Machine-learning estimates, not calculations

ML-r2SCAN+rVV10 run on hexagonal Hf₂S(10-10) grown on orthorhombic W₂C(101) finished: work of separation W_sep = 3.85 J m⁻²
ML-r2SCAN+rVV10 run on hexagonal NbSi₂(10-10) grown on orthorhombic Pd₃B(001) finished: work of separation W_sep = 3.27 J m⁻²
ML-r2SCAN+rVV10 run on TiAl(101)/SrF₂(110) (fluorite structure) stack (remark: this method failed a lab check: a work of adhesion's change between two substrates) finished: work of separation W_sep = 0.65 J m⁻²
ML-r2SCAN+rVV10 run on tetragonal CdZnTe₂(001) [zincblende (100)] grown on cubic KCl(100) finished: work of separation W_sep = 0.32 J m⁻²